1. cadmium metastannate (space group R3c), interchange of one Sn atom and one Cd atom, charge: 0: ML-r2SCAN meta-GGA energy required to interchange two atoms on nearby lattice sites 0.54 eV
2. LaFeSi2 (space group Cmcm), Fe and Si on each other's sites, charge: 0: ML-r2SCAN meta-GGA energy required to interchange two atoms on nearby lattice sites 1.36 eV
3. Zn4SO3 (space group P-43m), interchange of one S atom and one Zn atom, charge: 0: ML-r²SCAN+rVV10 energy required to interchange two atoms on nearby lattice sites 7.02 eV
4. MoV (space group Pmma), interchange of one V atom and one Mo atom, charge: 0: ML-r2SCAN meta-GGA energy required to interchange two atoms on nearby lattice sites 0.05 eV
5. Ba4CaO5 (space group Pnma), Ca and Ba on each other's sites, charge: 0: ML-r2SCAN meta-GGA energy required to interchange two atoms on nearby lattice sites 0.09 eV
6. Na2FeS2 (space group Ibam), interchange of one Na atom and one S atom, charge: 0: ML-r2SCAN meta-GGA energy required to interchange two atoms on nearby lattice sites 4.06 eV
7. Zr2Pb (space group I4/mmm), interchange of one Zr atom and one Pb atom, charge: 0: ML-r2SCAN meta-GGA energy required to interchange two atoms on nearby lattice sites 1.86 eV
8. PrNi4Pt8 (space group I4/mmm), interchange of one Pt atom and one Ni atom, charge: 0: ML-r2SCAN meta-GGA energy required to interchange two atoms on nearby lattice sites 0.28 eV